We take the ML-estimated band gap E_g of CdAsNa2O8 to be 3.00 electron volts.
props['Hg0.3Be0.7Cu2GeTe4']['ML-estimated fundamental band gap'] = '0.66 eV'